Neural-network predictions (not calculations)

ML-r2SCAN meta-GGA gives the Ba₃SrPt₃(0001) surface (R-3) a work function of 2.22 eV.
ML-r²SCAN+rVV10 gives Ga4Si3Se3O9 (P21/c) a valence-band hole effective mass of 2.94 m_0.
an ML model of the study of adsorption in HSE06+D4 (starting from r²SCAN's structures) predicts that the La₂MgMnO₆(0001) surface (R-3) has a HSE06-D4 adsorption energy of CO of -0.85 eV.
ML-r2SCAN meta-GGA predicts that Sr₂CuNiN₂ (Pmmm) has an enthalpy of formation of -0.59 eV per atom.
ML-r2SCAN meta-GGA gives Zn₈Ag₃Pd₉Pt₈ (C2/m) a free-carrier plasma frequency of 4.51 eV.
ML-r²SCAN with HSE06 band edges predicts that phosphorus on the boron site in B₂AsP (R3m) (at the defect's most favorable μ limit) (remark: further charges may be stable) has a defect formation energy at mid-gap of 2.79 eV.
ML-r2SCAN meta-GGA gives BaLaAgS₃ (C2/m) a high-frequency dielectric constant of 5.99.
ML-r2SCAN meta-GGA gives the Y₈C₃OS₄(10-14) surface (R-3m) a surface energy per unit area of 0.92 J/m².
ML-r2SCAN meta-GGA predicts that YbTbO₃ (R-3) has a m_e* of 33 m_0.
ML-r²SCAN+rVV10 gives monolayer ZrNCl on TiN(110) an ideal work of separation (unrelaxed) of 1.18 J/m².
ML-r²SCAN+rVV10 predicts that the Cr₄VSe₃(112) surface (I4/mmm) has a work function of 4.02 eV.
ML-r2SCAN meta-GGA predicts that Ra3Bi4O12 (P4/mmm) has an enthalpy of formation of -1.70 eV per atom.
ML-r2SCAN meta-GGA gives the Tl₂Te₃O₇(01-2) surface (P-1) a VBM depth below vacuum of 5.80 eV.
an ML model of a dielectric-dependent hybrid + SOC gives the BiAl0.75Lu0.25O3/KTaO3 heterojunction, (001) orientation, at the in-plane lattice constant of NdGaO3 (remark: this method failed a lab check) a conduction band discontinuity ΔE_c (positive if higher in KTaO₃) of -0.07 eV.
ML-HSE06 + SOC predicts that InP/In₀.₁₂₅Al₀.₂₅Ga₀.₆₂₅As, coherently strained to (001)-oriented GaAs (remark: this method failed a lab check) has a conduction band discontinuity ΔE_c (positive if higher in In₀.₁₂₅Al₀.₂₅Ga₀.₆₂₅As) of 0.26 eV.
ML-r2SCAN meta-GGA predicts that Hf₂B (R-3m) has a ρ(300 K) of 39.3 μΩ-cm.
an ML model of the study of adsorption in HSE06 (starting from r²SCAN's structures) gives the AlTi₄N₃(10-10) surface (P6₃/mmc) a HSE06-calculated nitrogen adsorption energy ΔE_N of -1.95 eV.
ML-r²SCAN with HSE06 band edges gives holmium on the antimony site in HoSbO₄ (C2/c) (at the defect's most favorable μ limit) (remark: further charges may be stable) a defect formation energy at mid-gap of 2.12 eV.
ML-r2SCAN meta-GGA gives paired Be-on-Sn and Sn-on-Be antisites in Ca₁₅Be₁₅Sn₄Ge₃Ir (P-3) (charge: 0) a close anti-site pair energy of 1.34 eV.
ML-r²SCAN+rVV10 with HSE06 band edges gives Fm-3m Au(111) on P4mm BaTiO3(100) (remark: this method failed a lab check) an n-type SBH of 0.46 eV.
ML-RPBE gives the TiAg₂Al₅(100) surface (P4/nmm) a DFT (RPBE) adsorption energy for H* of -0.25 eV.
ML-r²SCAN+rVV10 with HSE06 band edges predicts that monolayer PbI₂ on a Zr(0001) electrode (remark: this method failed a lab check) has an n-type SBH of 1.22 eV.
ML-r2SCAN meta-GGA predicts that a solid solution of germanium in palladium at a temperature of 750 K has a grain boundary segregation free energy of -0.59 eV.
ML-r²SCAN+rVV10 gives monolayer BiOCl on an Au(110) electrode an ideal work of separation (unrelaxed) of 0.44 J/m².